Learned estimates of DFT results for possibly hypothetical materials

KScO$_2$ in I$\bar{4}$2d, (110) facet / ML-r2SCAN+rVV10 / γ$_{surf}$ 1.13 J/m²
Sr$_2$CdCl$_6$ in P2$_1$/c, (100) facet / ML-r²SCAN / γ$_{surf}$ 0.28 J/m²
YFe$_4$Pt$_2$ in P4$_2$/mnm, (001) facet / ML-r²SCAN / γ$_{surf}$ 1.91 J/m²
Hf$_{15}$MoO$_{32}$ in P1, (10$\bar{1}$) facet / ML-r²SCAN / γ$_{surf}$ 1.65 J/m²